Machine-learning estimates, not calculations

At the estimated HSE06 level, a complex of an As_N substitution and W in place of one Ga atom in wurtzite GaN (remark: shallow levels aren't counted) shows a +3/+2 level relative to the VBM of 1.15 eV.
At the estimated HSE06 level, a Li interstitial beside a C interstitial in diamond-cubic Ge (space group Fd-3m) shows a binding energy of the +1 complex of 0.65 eV.
According to ML-HSE06, As on Zr's site next to B on Zr's site in Hf0.5Zr0.5O2 in hafnia's polar orthorhombic form, with Hf and Zr in alternate (001) planes (remark: shallow levels aren't counted) has a thermodynamic charge transition level (+3/+2) from the valence band of 0.42 eV.
At the ML-predicted HSE06 level, the Mg_La-V_O complex in A-type La2O3 shows a binding energy (positive if they attract) (between neutral defects) of 3.73 eV.
At the surrogate HSE06 level, Mo_i in the +3 charge state in HfSiO4 (zircon-type) shows a migration barrier of 1.03 eV.
At the ML-HSE06 level, a vacancy on the Al site beside Fe on the Al site in sapphire (Al2O3) (remark: shallow levels aren't counted) shows a transition level above valence band (+1/0) of 0.97 eV.
According to surrogate HSE06, Zn at a site normally held by Al paired with one C atom in place of a host N atom at nearest-neighbour distance in 2H-AlN (remark: shallow levels aren't counted) has a ε(0/-1) referenced to the valence band edge of 1.46 eV.
According to ML-HSE06, the Zn_Zr substitutional defect adjacent to one S atom in place of a host O atom in monoclinic ZrO2 has a binding energy (positive if they attract) (S_O(0) + Zn_Zr(-2) → S_O–Zn_Zr(-2)) of 1.13 eV.